cubic ZnS(110) covered by CsCl-type HoHg(100) / ML-r²SCAN+rVV10 (remark: this method failed a lab check) / work of separation 2.3 J/m²
monoclinic LaYO4 (P21/c) / ML-r²SCAN+U / mean electron effective mass 1.5 electron masses
β-(Al0.375Ga0.625)2O3–β-(Al0.625Ga0.375)2O3 heterointerface on β-Al0.5Ga1.5O3(001) / an ML model of a dielectric-dependent hybrid + spin-orbit coupling (remark: this method failed a lab check) / electron barrier from the first layer into the second 0.5 eV
SnHf2Au4 (I4/mmm), (101) surface / ML-r2SCAN / adsorption energy of CH3 by r2SCAN 0.1 eV
tetragonal Y2NbPt4Ge3 (P-4m2) / ML-r2SCAN / shear modulus 33 GPa
monoclinic CuPtSeO6 (C2/c) / ML-HSE06 / predicted band gap 2.5 eV
orthorhombic Lu3HfN4 (Cmmm) / ML-PBEsol / resistivity at 300 K 12 μΩ cm
melt-quenched amorphous WGaOxNy (W:Ga = 76:24, O:N = 59:41) / ML-r2SCAN (remark: a learned potential made the glass) / static dielectric constant 15
amorphous Zn57Al32Ga11 oxide / ML-r²SCAN+rVV10 (remark: a learned potential made the glass) / density 4.6 g/cm³
cubic AlP(110) covered by rhombohedral KSmS2(0001) / ML-r²SCAN+rVV10 (remark: this method failed a lab check) / work of separation 0.2 J/m²
Sr6Li2B3C3N7O7 (I-4m2) / ML-r²SCAN+U / hole mass 2.9 m_e
In0.5Al0.5As/In0.5625Al0.125Ga0.3125As0.25Sb0.75 on InP(001) / ML-HSE06 + spin-orbit coupling (remark: this method failed a lab check) / electron barrier from the first layer into the second 0.0 eV
orthorhombic MoCoIr2 (Cmcm) / ML-r2SCAN / shear modulus 158 GPa
Cs2Na2PuS4 (C2/m) / ML-r²SCAN+rVV10 / hole mass 2.8 m_e
AlAsP (62.5% P)–InGaP (43.75% In) heterointerface on GaSb(001) / ML-HSE06 + spin-orbit coupling (remark: this method failed a lab check) / hole barrier from the first layer into the second -0.2 eV
melt-quenched amorphous Sn0.55Ge0.28Ga0.17O1.915 / ML-r²SCAN+rVV10 (remark: a learned potential made the glass) / density 5.8 g/cm³